Machine-learning estimates for known or invented materials

Bi2Se2S [R3m], F-for-Se substitution by ML-r2SCAN+rVV10 with HSE06 band edges (remark: further charges may be stable) → charge-state transition level (1+/0) referenced to the VBM 1.1 eV
Ca2ZnO3 [Cmc21], vanadium-for-Zn substitution by ML-r2SCAN with HSE06 band edges (remark: further charges may be stable) → charge-state transition level (1+/0) referenced to the VBM 3.6 eV